ML-r2SCAN meta-GGA gives Sr3Mg8Ga3 in Immm an imaginary part of the dielectric constant due to interband transitions at 3 eV of 8.2.
ML-r2SCAN meta-GGA gives AlZn9Ga7RuPt in Cmmm an imaginary part of the dielectric constant due to interband transitions at 3 eV of 20.4.
ML-r2SCAN meta-GGA gives Na4Ca2O in C2/m an imaginary part of the dielectric constant due to interband transitions at 3 eV of 1.07.
ML-r2SCAN meta-GGA gives SrPdCu2Ga in Imm2 an imaginary part of the dielectric constant due to interband transitions at 3 eV of 6.92.
ML-r2SCAN meta-GGA predicts that RbGe3Bi2Pd15 in P213 has an imaginary part of the dielectric constant due to interband transitions at 3 eV of 11.3.
ML-r2SCAN meta-GGA gives Tb2NiSi in Amm2 an imaginary part of the dielectric constant due to interband transitions at 3 eV of 9.2.
ML-r2SCAN meta-GGA predicts that Sc6Ga4Te4Au5 in P-3m1 has an imaginary part of the dielectric constant due to interband transitions at 3 eV of 14.1.
ML-r2SCAN meta-GGA predicts that CuHfZrS4 in Imma has an imaginary part of the dielectric constant due to interband transitions at 3 eV of 6.29.
ML-r2SCAN+rVV10 gives MoBS in R-3m an imaginary part of the dielectric constant due to interband transitions at 3 eV of 14.1.
ML-r2SCAN meta-GGA gives ScMgAuCr in F-43m an imaginary part of the dielectric constant due to interband transitions at 3 eV of 10.9.
ML-r2SCAN meta-GGA predicts that CaLaFeGe4B4 in Immm has an imaginary part of the dielectric constant due to interband transitions at 3 eV of 15.9.
ML-r2SCAN meta-GGA gives Nb11W in Immm an imaginary part of the dielectric constant due to interband transitions at 3 eV of 19.2.
ML-r2SCAN meta-GGA gives CuCo2Te4 in Fd-3m an imaginary part of the dielectric constant due to interband transitions at 3 eV of 10.6.
ML-r2SCAN meta-GGA predicts that HfZrTiAl in P4mm has an imaginary part of the dielectric constant due to interband transitions at 3 eV of 15.0.
ML-r2SCAN meta-GGA predicts that Lu2NbNi3B2P6 in P4/mmm has an imaginary part of the dielectric constant due to interband transitions at 3 eV of 14.0.
ML-r2SCAN meta-GGA predicts that BaNi2SnSb in P4/nmm has an imaginary part of the dielectric constant due to interband transitions at 3 eV of 7.71.
ML-r2SCAN meta-GGA gives LaTiRh2 in Cc an imaginary part of the dielectric constant due to interband transitions at 3 eV of 19.2.
ML-r2SCAN meta-GGA predicts that InZr2Ru5B2 in P4/mbm has an imaginary part of the dielectric constant due to interband transitions at 3 eV of 22.0.
ML-r2SCAN meta-GGA predicts that RhIr3Si in Cmcm has an imaginary part of the dielectric constant due to interband transitions at 3 eV of 19.7.
ML-r2SCAN meta-GGA predicts that CoZnIn in Pmmm has an imaginary part of the dielectric constant due to interband transitions at 3 eV of 13.2.
ML-r2SCAN meta-GGA predicts that La2Sc2CSb2 in I4/mmm has an imaginary part of the dielectric constant due to interband transitions at 3 eV of 11.2.
ML-r2SCAN meta-GGA predicts that Rh2ZnAl in P4/mmm has an imaginary part of the dielectric constant due to interband transitions at 3 eV of 11.6.
ML-r2SCAN meta-GGA gives BaAu2AlSn in P4/nmm an imaginary part of the dielectric constant due to interband transitions at 3 eV of 7.78.
ML-r2SCAN meta-GGA predicts that Ni6Ga3Zn2 in R-3m has an imaginary part of the dielectric constant due to interband transitions at 3 eV of 7.13.